ML-r2SCAN+rVV10 with HSE06 band edges predicts that RuAl(110) on an YAlO₃(010) substrate has an n-type Schottky barrier height of 3.89 eV.

ML-r2SCAN+rVV10 with HSE06 band edges gives rhombohedral B(11-20) on top of tetragonal SnO₂(101) a valence band offset ΔE_v (positive if lower in SnO₂) of 3.42 eV.

ML-DFT (r2SCAN) predicts that MoPt₂Si₃ on top of BP(001) has a specific interface energy γ_i of 0.95 J m⁻².

ML-r2SCAN+rVV10 predicts that PdKCsCl₄ (Pmmm) has an effective hole mass of 5.8 m_0.